Surrogate-model predictions

fluorite CaF2, single As atom replacing F with Al on the Ca sublattice as its nearest neighbour by ML-HSE06 => stabilization energy of the pair in Al_Ca(+1) + As_F(-2) → Al_Ca–As_F(-1) 2.8 eV